Zr₃BiN (space group Cmcm, No. 63), (131) face by ML-RPBE -> DFT-RPBE adsorption energy E_ads of O -2.92 eV
LiNi₂Al (space group Fm3̄m, No. 225), (110) face by ML-RPBE -> ΔE_ads(OH) at the RPBE level -0.77 eV
CdZn₂Se₃ (space group Cc, No. 9), (221) face by an ML model of the study of adsorption in HSE06 (starting from r2SCAN+rVV10's structures) -> HSE06 adsorption energy of CO -0.24 eV
Na₃Cd₂Ge₃P₁₁ (space group I2₁3, No. 199), (211) face by ML-RPBE -> ΔE_ads(CO) at the RPBE level -0.45 eV